# Machine-learning estimates for materials that may not exist

Formula, Symmetry, System, Functional, Remark, Result
AuTaO₃, C2/m, "(312̄) surface plane, from the bulk band edges", ML-r²SCAN, -, ionization energy 5.96 eV
Mn₃Ta₆S₁₁, P3̄m1, (0001) surface plane, ML-r²SCAN, -, surface energy 0.55 J/m2
Si₀.₀₆₂₅Ge₀.₉₃₇₅/GaAs heterostructure grown on Si(001), -, -, ML-HSE06 + spin-orbit coupling, this method failed a lab check, electron barrier from the first layer into the second 0.02 eV
R-3c Al2O3(0001) on P-42m AgIn5Se8(001), -, -, ML-r²SCAN+rVV10 with HSE06 band edges, -, valence offset (film less substrate) -0.93 eV
LuScO3, P4mm, -, ML-HSE, -, electronic permittivity 3.67
BiFeHfO₆, P4₂nm, -, ML-r²SCAN+U, -, mean electron mass 0.53 m_e
Sc4As8N9F6, C2/m, -, ML-r²SCAN, -, energy of formation -1.44 eV/atom
InAlSn₃N₄, P3m1, -, ML-r²SCAN+rVV10, without LO-TO splitting, top optical phonon 703 cm-1
KCuPO4, P21, "(100) surface, from the bulk band edges", ML-r²SCAN, -, ionization energy 5.29 eV
Rh(111) on ZnO(10−10) (wurtzite structure), -, -, ML-r²SCAN+rVV10 with HSE06 band edges, -, electron barrier 0.47 eV
V3Cr4Mn, P4/mmm, -, ML-r²SCAN, -, energy of formation -0.01 eV/atom
Zr₃Au/3C-SiC(001) metal-semiconductor junction, -, -, ML-r²SCAN, -, interface energy 1.40 J/m²
Ga9Sb7S3, Cm, (001) surface, ML-r²SCAN+rVV10, -, surface energy 0.60 J/m2
scheelite-type LiYMo₂O₈, I4̄, (110) surface plane, ML-r²SCAN, -, surface energy 0.72 J/m2
SrLu₂OCl₁₀, P1̄, -, ML-r²SCAN+rVV10, -, shear modulus 8.1 GPa
Sr₂CaMg₃Co₂, Cmcm, -, ML-r²SCAN, -, predicted band gap 0.00 eV
Sr5VN5, Pbcm, -, ML-HSE, -, electronic permittivity 5.44
Ti₂Al₁₂Zn₂Pd, I4/m, -, ML-GGA-PBEsol, -, bulk modulus 104 GPa
Cs₂CaP₂O₆, R3̄m, -, ML-r²SCAN, -, mean electron mass 0.74 m_e
TiPtGe(110) covered by V₃B₂(110), -, -, ML-r²SCAN+rVV10 with HSE06 band edges, this method failed a lab check, electron barrier 0.93 eV
CaCdSeS, P3m1, (11-20) surface, ML-r²SCAN, -, ionization energy 5.44 eV
amorphous 56GeO₂·44HfO₂, -, -, ML-r²SCAN with HSE06's shift, a learned potential made the glass; this method failed a lab check, predicted Tauc gap 4.99 eV
Gd3Si5 on CdTe(001), -, -, ML-r²SCAN, -, interface energy -0.06 J/m²
CrO₂(110)/MoO₃(100) interface, -, -, ML-r²SCAN+rVV10, this method failed a lab check, work of separation 0.39 J/m²